Values estimated by a neural network for possibly hypothetical materials:

crystal; space group; functional; product of bulk resistivity and mean free path (ρ0λ) along the optimal axis [×10⁻¹⁶ Ω m²]
In3Al3Se8; R-3m; ML-r2SCAN; 33.5
orthorhombic Al2AuCu3; Cmmm; ML-r2SCAN; 10.1
hexagonal Y4GaGeN2; P-6m2; ML-r2SCAN; 14.7
La5Pd2In; I4/mcm; ML-r2SCAN; 27.2
orthorhombic YCu14Sb; Amm2; ML-r2SCAN; 13.3
hexagonal NaSn3Te4; P63/mmc; ML-r2SCAN+rVV10; 32.0
monoclinic Zn9P3Pd21Au7; P21/m; ML-r2SCAN; 15.8
orthorhombic PtAg6Au5; Immm; ML-r2SCAN; 10.9
hexagonal HfNi2Ga9; P6/mmm; ML-r2SCAN; 13.2
tetragonal Y2RhZn3Sb4; P-4m2; ML-r2SCAN; 15.5
Sc4NbGa4Ni6Rh2; Cm; ML-r2SCAN; 14.3
trigonal N4Cr3Fe2; P-3m1; ML-r2SCAN; 19.9